| compound | symmetry | system | functional | remark | result |
|---|---|---|---|---|---|
| bilayer LaI(OH)₂ | - | - | ML-r²SCAN+rVV10 | this method failed a lab check | work of separation W_sep 0.57 J m-2 |
| P₂₄SrThZn₈ | Pm3̄ | - | ML-DFT (r2SCAN) | - | estimated band gap E_g 0.1 eV |
| Al₂O₄Sn | Pnma | - | ML-r²SCAN, quasi-harmonic to first order | - | mean linear thermal expansion coefficient at 300 K from r2SCAN 9 ppm/K |
| β-Ga₂O₃/β-In₀.₅Al₁.₅O₃ on β-Al₀.₂₅Ga₁.₇₅O₃(010) | - | - | an ML model of a dielectric-dependent hybrid + spin-orbit coupling | this method failed a lab check | conduction band offset of the second layer with respect to the first layer 0.8 eV |
| Ga₀.₈₁₂₅Al₀.₁₈₇₅As/Cd₀.₅₆₂₅Zn₀.₄₃₇₅S on GaAs(001) | - | - | ML-HSE06 + spin-orbit coupling | this method failed a lab check | valence band offset of the first layer with respect to the second layer 1.4 eV |
| CuGeSc | F4̄3m | point defect Vac_Ge | ML-hybrid DFT (HSE06) | further charges may be stable | transition level ε(0/-) measured from the VBM 0.2 eV |
| (110)-oriented zinc pyrovanadate surface | C2/m | - | ML-r²SCAN+rVV10 | - | E_vac − E_VBM 7.7 eV |
| melt-quenched amorphous Ag₁₉As₄₉P₃₂ | - | - | ML-r²SCAN+rVV10 | a learned potential made the glass | elastic modulus 46 GPa |